A fitted model's guesses for real and hypothetical materials.

We ran ML-r2SCAN+rVV10 on P6/mmm YGa2(0001) on Fm-3m HgO(100) and found that its smallest cross-interface atomic separation is 2.16 Å.
When BaMoO₄(001) (I4₁/a)/W₂B(001) (I4/mcm) is calculated with ML-r2SCAN+rVV10, the smallest cross-interface atomic separation is 2.05 Å.
When Ag₄SiO₄(111) (P4₂/n)/ZnTe(110) (F-43m) is calculated with ML-r2SCAN+rVV10, the smallest cross-interface atomic separation is 1.94 Å.
When GaN(100) (F-43m)/HoHg(100) (Pm-3m) is calculated with ML-r2SCAN+rVV10, the smallest cross-interface atomic separation is 2.20 Å.
When ZrTe₃(001) (P2₁/m)/GdNbO₄(010) (C2/c) is calculated with ML-r2SCAN+rVV10, the smallest cross-interface atomic separation is 3.25 Å.
We ran ML-r2SCAN+rVV10 on YPd₃(110) (Pm-3m)/InAs(110) (F-43m) and found that its smallest cross-interface atomic separation is 2.45 Å.
When PtSe₂(0001) (P-3m1)/CaHI(001) (P4/nmm) is calculated with ML-r2SCAN+rVV10, the smallest cross-interface atomic separation is 3.71 Å.
When I-4 Cu2ZnGeTe4(001) on I-42d MgGeP2(001) is calculated with ML-r2SCAN+rVV10, the smallest cross-interface atomic separation is 2.21 Å.
We ran ML-r2SCAN+rVV10 on HfN(100) (Fm-3m)/HfTe₂(0001) (P-3m1) and found that its smallest cross-interface atomic separation is 2.98 Å.
When LaZn₅(10-10) (P6/mmm)/CdSe(110) (F-43m) is calculated with ML-r2SCAN+rVV10, the smallest cross-interface atomic separation is 2.52 Å.
When Y₅Si₃(10-10) (P6₃/mcm)/CuGaTe₂(110) (I-42d) is calculated with ML-r2SCAN+rVV10, the smallest cross-interface atomic separation is 2.40 Å.
When NiS(11-20) (R3m)/CuBSe₂(101) (I-42d) is calculated with ML-r2SCAN+rVV10, the smallest cross-interface atomic separation is 2.15 Å.
We ran ML-r2SCAN+rVV10 on P41212 SiO2(100) on F-43m HoAuSn(110) and found that its smallest cross-interface atomic separation is 2.10 Å.
We ran ML-r2SCAN+rVV10 on Fm-3m RbF(100) on R-3m CaCN2(11-20) and found that its smallest cross-interface atomic separation is 2.26 Å.
When CdTe(100) (F-43m)/RuS₂(100) (Pa-3) is calculated with ML-r2SCAN+rVV10, the smallest cross-interface atomic separation is 2.61 Å.
We ran ML-r2SCAN+rVV10 on Cu₃VS₄(110) (P-43m)/HfSiO₄(100) (I4₁/amd) and found that its smallest cross-interface atomic separation is 1.96 Å.